According to an ML model of the study of adsorption in HSE06 (starting from r2SCAN's structures), Dy₂Ni₃Al₅(101) surface (Ibam, No. 72) has a S adsorption energy (HSE06) of -2.53 eV.
According to an ML model of the study of adsorption in HSE06+D4 (starting from r2SCAN's structures), Au₂ScO₄(100) surface (C2/c, No. 15) has a ΔE_O* (HSE06+D4) of 3.10 eV.
At the ML-RPBE level, Ag₂MgY(110) surface (Fm3̄m, No. 225) shows a Cl adsorption energy (RPBE) of -2.31 eV.
At the ML-r2SCAN level, FeCoGe₂(001) surface (Cmcm, No. 63) shows an Ead of H using r²SCAN of -0.49 eV.
According to ML-RPBE, TiO(001) surface (C2/m, No. 12) has a H adsorption energy (RPBE) of -0.66 eV.
At the ML-r2SCAN level, MnFe₂Co₃(010) surface (Cmmm, No. 65) shows an Ead of O using r²SCAN of -1.07 eV.
According to ML-RPBE, Mg₂Ni₅AlB₂(221) surface (P4/mbm, No. 127) has an O adsorption energy (RPBE) of -1.14 eV.
According to an ML model of the study of adsorption in HSE06 (starting from r2SCAN's structures), the (110) surface of C14H9Cl2NO (P-1) has a F adsorption energy (HSE06) of 0.83 eV.
At the ML model of the study of adsorption in HSE06+D4 (starting from r2SCAN's structures) level, the (11-3) surface of Ti7Pt3 (C2/m) shows a ΔE_N* (HSE06+D4) of -3.51 eV.
At the ML-r2SCAN level, Co₆Sn₂B(011) surface (Amm2, No. 38) shows an Ead of O using r²SCAN of -0.15 eV.
According to an ML model of the study of adsorption in HSE06+D4 (starting from r2SCAN's structures), SnMo₂O₈(110) surface (C2/c, No. 15) has an energy of adsorption of OH from the D4-corrected HSE06 hybrid functional of 2.07 eV.
According to ML-RPBE, Cu₁₂ZnSb₃(114) surface (P4/mmm, No. 123) has a RPBE adsorption energy of HCOO of -0.71 eV.
At the ML-r2SCAN level, Li₂Pd₃B(110) surface (P4₃32, No. 212) shows a ΔE_NH₃* (r2SCAN) of -1.00 eV.
At the ML-RPBE level, the (02-21) surface of Nb7Co6Au8Si7 (P-3m1) shows a H adsorption energy (RPBE) of -0.48 eV.
According to ML-RPBE, Ni₃NbTe₄(110) surface (P4̄3m, No. 215) has a H adsorption energy (RPBE) of 0.11 eV.
At the ML model of the study of adsorption in HSE06+D4 (starting from r2SCAN's structures) level, Y₈Cu₅(111) surface (Pm3̄m, No. 221) shows a ΔE_H* (HSE06+D4) of -1.21 eV.
At the ML model of the study of adsorption in HSE06+D4 (starting from r2SCAN's structures) level, V₂AsO₆(001) surface (Pc, No. 7) shows an energy of adsorption of OH from the D4-corrected HSE06 hybrid functional of 0.40 eV.
According to ML-RPBE, Ga₃AlO₆(21̄0) surface (P1̄, No. 2) has a RPBE adsorption energy of OH of 1.85 eV.
According to an ML model of the study of adsorption in HSE06 (starting from r2SCAN's structures), MgNiSi₃(131) surface (Cmmm, No. 65) has an E_ads of CO (HSE06) of -1.36 eV.
At the ML-RPBE level, RuPt(101) surface (P4/mmm, No. 123) shows a H adsorption energy (RPBE) of -0.36 eV.
According to ML-RPBE, Zr₂Pt₉Bi(001) surface (P4/mmm, No. 123) has a H adsorption energy (RPBE) of -0.38 eV.
According to ML-r2SCAN, SmIn₄Sb₅(100) surface (Imm2, No. 44) has a ΔE_OH* (r2SCAN) of -0.58 eV.
At the ML model of the study of adsorption in HSE06+D4 (starting from r2SCAN's structures) level, the (103) surface of Ti4Au4C3 (P4/mmm) shows a ΔE_N* (HSE06+D4) of -1.34 eV.
At the ML-RPBE level, SnAc₂I₂(0001) surface (R3̄m, No. 166) shows a N adsorption energy (RPBE) of 0.41 eV.